Estimated by a model fitted to DFT

Crystal & Theory & Remark & Work of separation [J/m²] \\
\hline
tetragonal NbAs(101) on hexagonal Mg(0001) & surrogate r²SCAN+rVV10 & - & 2.02 \\
R-3m CdCl2(0001) on Imma Ca3GeO(121) & surrogate r²SCAN+rVV10 & - & 0.56 \\
hexagonal Co(10$\bar{1}$1) on tetragonal CaCrO$_{4}$(101) & surrogate r²SCAN+rVV10 & this method failed a lab check: work of separation & 1.66 \\
cubic RuAl(110) on tetragonal La$_{2}$O$_{2}$Te(103) & surrogate r²SCAN+rVV10 & this method failed a lab check: work of separation & 1.48 \\
trigonal Ta$_{2}$C(0001) on cubic Cs(110) & surrogate r²SCAN+rVV10 & - & 0.91 \\
orthorhombic IrGe(101) on rhombohedral RbTmO$_{2}$(10$\bar{1}$1) & surrogate r²SCAN+rVV10 & this method failed a lab check: work of separation & 0.8 \\
CuZn(110)/HfSiO$_{4}$(100) & surrogate r²SCAN+rVV10 & this method failed a lab check: a work of adhesion's change between two substrates & 0.82 \\
cubic Ac(111) on cubic Ti$_{3}$InN(100) & surrogate r²SCAN+rVV10 & - & 2.02 \\
Im-3m Nb(100) on R-3m KErTe2(10-11) & surrogate r²SCAN+rVV10 & this method failed a lab check: work of separation & 1.26 \\
tetragonal Sn(100) on tetragonal Ti$_{5}$Si$_{4}$(100) & surrogate r²SCAN+rVV10 & - & 2.31 \\
cubic ZrN(100) on cubic OsSi(100) & surrogate r²SCAN+rVV10 & this method failed a lab check: work of separation & 3.97 \\
Fd-3m TiW(100) [bcc (100)] on Im-3m K(110) & surrogate r²SCAN+rVV10 & - & 0.84 \\
cubic CoAl(110) on tetragonal LaCuOS(102) & surrogate r²SCAN+rVV10 & this method failed a lab check: work of separation & 1.31 \\
cubic CoAl(100) on tetragonal NbAs(103) & surrogate r²SCAN+rVV10 & - & 4.18 \\
hexagonal MoP(10$\bar{1}$0) on cubic Ca$_{3}$BiN(110) & surrogate r²SCAN+rVV10 & this method failed a lab check: work of separation & 1.29 \\
orthorhombic PtSi(101) on rhombohedral PdCoO$_{2}$(01$\bar{1}$2) & surrogate r²SCAN+rVV10 & - & 2.01 \\